Machine-learning estimates, not calculations

According to surrogate r2SCAN+rVV10, hexagonal Tb(0001) on top of cubic Be₂C(111) (remark: this method failed a lab check: work of separation) has a work of separation per unit area of 1.9 J m-2.